Machine-learning estimates for materials that may not exist

formula & functional & remark & work per unit area to separate the interface into two free surfaces [J/m2] \\
\hline
hexagonal beryllium oxide (11-20)/tetragonal tellurium dioxide (100) junction, coincidence cell 2 & ML-r2SCAN+rVV10 & this method failed a lab check & 0.48 \\
tetragonal titanium trialuminide (101)/orthorhombic perovskite gadolinium orthogallate (100) junction & ML-r2SCAN+rVV10 & this method failed a lab check & 2.28 \\
tetragonal copper dialuminide (110)/spinel magnesium scandium sulfide (100) junction & ML-r2SCAN+rVV10 & this method failed a lab check & 1.04 \\
P63/mmc Ti2AlC(0001) on Pm-3m CaNbO3(100) & ML-r2SCAN+rVV10 & this method failed a lab check & 3.00 \\